Surrogate-model predictions for materials that may not exist:

ML-DFT-r2SCAN run on Ga₅Pt₃Sc₂ (space group Cmc2₁, no. 36) finished: intraband plasma frequency = 3.63 eV
ML-DFT-HSE06 run on Te2As2BrClO8 (space group P-1) finished: predicted band-gap energy = 3.92 eV
ML-r²SCAN+rVV10 with HSE06 band edges run on monolayer BiOCl on VN(100) (remark: this method failed a lab check) finished: Φ_Bn = -0.39 eV
ML-DFT-HSE06 run on WO₂Cl₂ (space group Pmc2₁, no. 26), H interstitial (Hᵢ) (remark: further charges may be stable) finished: (0/+1) level relative to the valence band maximum = 2.48 eV
ML-DFT-r2SCAN run on CsNa2Sr2CaSb3 (space group Cm) finished: ε_elec from r2SCAN = 7.03
ML-DFT-r2SCAN run on largely disordered Zn₃Ca in contact with amorphous Al₂O₃ (remark: a learned potential made the glass; this method failed a lab check) finished: effective work function = 3.40 eV
ML-DFT-r2SCAN run on MgSr in contact with amorphous HfO₂, with 7 O/nm² at the interface (remark: a learned potential made the glass) finished: unrelaxed W_ad = 3.23 J m⁻²
ML-DFT-r2SCAN run on non-crystalline silicon yttrium strontium oxynitride (Y/(Si+Y+Sr) = 0.32, Sr/(Si+Y+Sr) = 0.24, N/(N+O) = 0.05) (remark: a learned potential made the glass) finished: E_form = -3.24 eV/atom
ML-DFT-r2SCAN run on SnTi₇BaSb₂P₂O₂₇ (space group P2₁/c, no. 14) (remark: without LO-TO splitting) finished: highest optical phonon frequency at Γ = 1054 cm⁻¹
ML-r²SCAN+rVV10 run on NiIn2Se4 (space group P1) finished: predicted band-gap energy = 0.53 eV
ML-HSE06, on the structure from r²SCAN run on AlZnPSe (space group R3m, no. 160) finished: ε_∞ (HSE06) = 6.57
ML-r²SCAN+U run on Mn2CoW3O12 (space group R-3) (remark: without LO-TO splitting) finished: highest optical phonon frequency at Γ = 886 cm⁻¹
an ML model of the study of a defect (r²SCAN+rVV10, against HSE06's band edges, with one trapped carrier's self-interaction removed) run on Ga₂S₅ (space group C2/m, no. 12), substitutional Zn on the Ga site (Zn_Ga) (remark: further charges may be stable) finished: defect formation energy at mid-gap under the most favorable growth conditions = 0.13 eV
ML-r²SCAN+U run on Hf₅Mn₂O₁₂ (space group Ibam, no. 72) finished: predicted band-gap energy = 2.84 eV
ML-r²SCAN+D4 run on ZnHg₄Te₅ (space group R3m, no. 160) finished: heat of formation = -0.22 eV/atom
ML-DFT-r2SCAN run on ZrMnSe₄ (space group I4₁md, no. 109) finished: modulus of rigidity (G) = 19.7 GPa